Machine-learning estimates for real and hypothetical materials.

[ML-DFT (r2SCAN)] ReLuB4 (Pbam): intraband plasma frequency = 2.7 eV
[ML-DFT (r2SCAN)] Sr2NiRhZn6 (Fm-3m): intraband plasma frequency = 3.7 eV
[ML-DFT (r2SCAN)] Pt13Au2 (P-1): intraband plasma frequency = 5.3 eV
[ML-DFT (r2SCAN)] Zn5CoS8 (F-43m): intraband plasma frequency = 1.7 eV
[ML-DFT (r2SCAN)] W2Os4V3O18 (I4/mmm): intraband plasma frequency = 1.9 eV
[ML-DFT (r2SCAN)] Au2BiTa2 (I4/mmm): intraband plasma frequency = 4.7 eV
[ML-DFT (r2SCAN)] Au6Pt7Ca9 (I-4): intraband plasma frequency = 2.5 eV
[ML-DFT (r2SCAN)] Be2MnSi (P4/mmm): intraband plasma frequency = 4.5 eV